ML estimates for materials that may not exist (not first-principles results).

We ran ML-DD-RSH-CAM on Pm on K's site in KNaCaTaAs3 (space group Pmm2) (remark: further charges may be stable; 4f levels left out) and found that its transition level above valence band (0/-1) is 1.60 eV.
When the Ag vacancy (V_Ag) in AgInZrS₄ (space group No. 74) is calculated with ML-HSE06 hybrid DFT (remark: further charges may be stable), the transition level above valence band (0/-1) is 0.04 eV.
We ran ML-r²SCAN+rVV10 with HSE06 band edges on substitutional Al on the C site (Al_C) in TlC₄N₄H₂ (space group No. 2) (remark: further charges may be stable) and found that its transition level above valence band (0/-1) is 1.85 eV.
When substitutional Si on the vanadium site (Si_V) in CuVO₃ (space group No. 148) is calculated with ML-r²SCAN with HSE06 band edges (remark: further charges may be stable), the transition level above valence band (0/-1) is 0.16 eV.
We ran ML-DD-RSH-CAM on substitutional vanadium on the Tm site in RbTmO₂ (space group No. 166) (remark: further charges may be stable; 4f levels left out) and found that its transition level above valence band (0/-1) is 4.64 eV.
When Cu in an interstitial position (Cuᵢ) in Se (space group No. 152) is calculated with ML-HSE06 hybrid DFT (remark: further charges may be stable), the transition level above valence band (0/-1) is 1.19 eV.
We ran ML-DD-RSH-CAM on substitutional As on the Te site (As_Te) in SrTe₃ (space group No. 113) (remark: further charges may be stable) and found that its transition level above valence band (0/-1) is 0.49 eV.
We ran ML-HSE06 hybrid DFT on substitutional C on the As site (C_As) in Ca₃Cu₂Mg₂As₄ (space group No. 164) (remark: further charges may be stable) and found that its transition level above valence band (0/-1) is 0.00 eV.
When substitutional Br on the O site (Br_O) in KS₂O₃ (space group No. 9) is calculated with ML-HSE06 hybrid DFT (remark: further charges may be stable), the transition level above valence band (0/-1) is 2.70 eV.
When the S vacancy (V_S) in CuAlSeS (space group No. 24) is calculated with ML-DD-RSH-CAM (remark: further charges may be stable), the transition level above valence band (0/-1) is 2.40 eV.
We ran ML-r²SCAN with HSE06 band edges on the O vacancy (V_O) in CuPdO₂ (space group No. 10) (remark: further charges may be stable) and found that its transition level above valence band (0/-1) is 1.27 eV.
We ran ML-r²SCAN+rVV10 with HSE06 band edges on the P self-interstitial (Pᵢ) in LaGa₂P₃ (space group No. 26) (remark: further charges may be stable) and found that its transition level above valence band (0/-1) is 0.52 eV.